At the ML-r²SCAN+rVV10 level, amorphous silicon aluminum boron oxynitride (Al/(Si+Al+B) = 0.26, B/(Si+Al+B) = 0.2, N/(N+O) = 0.39) (remark: a learned potential made the glass) shows a density ρ of 2.64 g/cm³.
According to ML-r²SCAN+rVV10, a-Ga0.63Si0.33Sn0.04O1.685 (remark: a learned potential made the glass) has a density ρ of 4.09 g/cm³.
At the ML-r²SCAN+rVV10 level, amorphous Pt52Ge9Te39 (remark: a learned potential made the glass) shows a density ρ of 10.60 g/cm³.
At the ML-r²SCAN+rVV10 level, amorphous hafnium zirconium oxynitride (Zr/(Hf+Zr) = 0.44, N/(N+O) = 0.14) (remark: a learned potential made the glass) shows a density ρ of 7.87 g/cm³.
According to ML-r²SCAN+rVV10, a-In0.48Hf0.31W0.21O1.97 (remark: a learned potential made the glass) has a density ρ of 7.58 g/cm³.
At the ML-r²SCAN+rVV10 level, amorphous B31Si27Mg27Ti15 oxide (remark: a learned potential made the glass) shows a density ρ of 2.65 g/cm³.
According to ML-r²SCAN+rVV10, a-Zr0.3Ga0.16Si0.15Te0.39 (remark: a learned potential made the glass) has a density ρ of 5.60 g/cm³.
At the ML-r²SCAN+rVV10 level, a-Si0.58P0.27Al0.15O2.06 (remark: a learned potential made the glass) shows a density ρ of 2.31 g/cm³.